Machine-learning estimates for materials that may not exist (not simulated directly).

Crystal & Space group & System & Functional & Result \\
\hline
GaRhO3 & Pnma & - & ML-r2SCAN & estimated smallest valence-to-conduction band separation at the same k-point 1.7 eV \\
BaCd₂Zn₂Se₅ & P4̄m2, No. 115 & calculated at 300 K & ML-r2SCAN+rVV10 & median phonon scattering time for heat-carrying modes 7 ps \\
NaNH2 & Fddd & (130) surface & ML-r2SCAN & estimated energy gap at the surface 2.3 eV \\
CaLa₂Mg₉ & R3̄m, No. 166 & - & ML-r2SCAN & visible transmittance T_vis at a film thickness of 10 nm 29 % \\
La₃CuAu₃ & Imm2, No. 44 & - & ML-r2SCAN & Fermi-level DOS including spin-orbit effects 0.8 per eV per atom \\
Te₃Co₃Pb₄ & I4̄3d, No. 220 & - & ML-r2SCAN+rVV10 & μ0M 0.03 T \\
Ca₄La₉V₉Pd₂Au₈ & Cmmm, No. 65 & - & ML-r2SCAN & Fermi-level density of states 0.7 per eV per atom \\
SrAgGdTe₃ & P2₁/m, No. 11 & - & ML-r2SCAN+rVV10 & bandwidth of spin-wave excitations 0.8 meV \\
Cu4Pt5Ga & P4/mmm & - & ML-r2SCAN & interconnect figure of merit ρλ 10 ×10⁻¹⁶ Ω m² \\
Zr₄TaC₅ & I4/mmm, No. 139 & - & ML-r2SCAN & inverse volume compressibility 251 GPa \\
LuI3 & R-3 & - & ML-r2SCAN and r2SCAN+rVV10 & electronic contribution to the polarizability 20 Å³ per formula unit \\
CuPdO₂ & P1̄, No. 2 & - & ML-r2SCAN & elastic stiffness constant C33 264 GPa \\